Estimates for ideal, clean interfaces

formula, method, remark, result
B27-TiB (001) covered by tetragonal TiH2 (101), ML-estimated r2SCAN+rVV10, -, work of separation (WoS) 3.3 J/m^2
413 MAX phase AlTi4N3 (0001) covered by orthorhombic Ru4Si3 (010), ML-estimated r2SCAN+rVV10, -, work of separation (WoS) 5.3 J/m^2
Rh(001) on B-ended TiB2(0001) (aluminium diboride structure), ML-estimated r2SCAN+rVV10, "this method has passed no lab check, and failed one on pairs that react", interfacial cleavage energy 5.8 J/m^2
monoclinic V2O5 (001) covered by cubic LaPb3 (111), ML-estimated r2SCAN+rVV10, this method failed a lab check: work of separation, work of separation (WoS) 1.6 J/m^2
rhombohedral KLaS2 (10-14) covered by cubic SrSe (100), ML-estimated r2SCAN+rVV10, -, work of separation (WoS) 0.9 J/m^2
cubic MgAu (110) covered by cubic Ta3Al2C (100), ML-estimated r2SCAN+rVV10, -, work of separation (WoS) 2.6 J/m^2
rhombohedral InF3 (11-20) covered by orthorhombic Co2Si (001), ML-estimated r2SCAN+rVV10, this method failed a lab check: work of separation, work of separation (WoS) 1.4 J/m^2
hexagonal LaCu2 (0001) covered by antifluorite Rh2P (111), ML-estimated r2SCAN+rVV10, -, work of separation (WoS) 2.7 J/m^2
rhombohedral In6WO12 (0001) covered by cubic PbTe (111), ML-estimated r2SCAN+rVV10, -, work of separation (WoS) 0.5 J/m^2
cubic Rb2Se (110) covered by cubic ZrOS (110), ML-estimated r2SCAN+rVV10, -, work of separation (WoS) 1 J/m^2
Ccce AuSn4(001) on R-3m CuInO2(01-12), ML-estimated r2SCAN+rVV10, this method failed a lab check: work of separation, work of separation (WoS) 0.8 J/m^2
I4/mcm Ta2Ni(211) on Pm-3m PdCu3(110), ML-estimated r2SCAN+rVV10, -, work of separation (WoS) 4.5 J/m^2
cubic La (100) covered by cubic TiIr3 (100), ML-estimated r2SCAN+rVV10, -, work of separation (WoS) 4.2 J/m^2
Fm-3m Pt(111) on Fm-3m KF(100), ML-estimated r2SCAN+rVV10, this method failed a lab check: work of separation, work of separation (WoS) 0.4 J/m^2
orthorhombic Cu2SnTe3 (101) covered by cubic YH2 (111), ML-estimated r2SCAN+rVV10, -, work of separation (WoS) 1.2 J/m^2
cubic CoSi (100) covered by cubic ZrIr3 (100), ML-estimated r2SCAN+rVV10, -, work of separation (WoS) 4.7 J/m^2
pyrite-type PdSb2 (111) covered by hexagonal Mg (0001), ML-estimated r2SCAN+rVV10, -, work of separation (WoS) 2.3 J/m^2
P6/mmm YCu5(10-10) on P63/mmc BN(0001), ML-estimated r2SCAN+rVV10, this method failed a lab check: work of separation, work of separation (WoS) 0.4 J/m^2
hexagonal PbI2 (0001) covered by cubic SrPd2 (111), ML-estimated r2SCAN+rVV10, this method failed a lab check: work of separation, work of separation (WoS) 0.8 J/m^2
I4/m Zr5Te4(110) on Fm-3m HoS(100), ML-estimated r2SCAN+rVV10, -, work of separation (WoS) 1 J/m^2
monoclinic Ni3Sn4 (001) covered by tetragonal TiAl (110), ML-estimated r2SCAN+rVV10, -, work of separation (WoS) 3.2 J/m^2
Ta (110) coating on LaInO3 (100), ML-estimated r2SCAN+rVV10, this method failed a lab check: a work of adhesion's change between two substrates, interfacial cleavage energy 3.2 J/m^2
orthorhombic La3TaO7 (001) covered by hcp Lu (10-11), ML-estimated r2SCAN+rVV10, this method failed a lab check: work of separation, work of separation (WoS) 2.2 J/m^2
NaCl-type ThGe (100) covered by cubic VN (100), ML-estimated r2SCAN+rVV10, -, work of separation (WoS) 1.6 J/m^2